Estimates from a network trained on simulations for real and hypothetical materials.

compound	symmetry	case	theory	result
orthorhombic BiRbS<sub>2</sub>	Pmmn, orthorhombic	temperature: 300 K	ML-DFT-r2SCAN	phononic part of the thermal conductivity 1.1 W/mK
tetragonal Rh<sub>2</sub>Si<sub>4</sub>Th	P4<sub>2</sub>/mnm, tetragonal	-	ML-DFT-r2SCAN	imaginary part of the interband dielectric function at 3 eV 17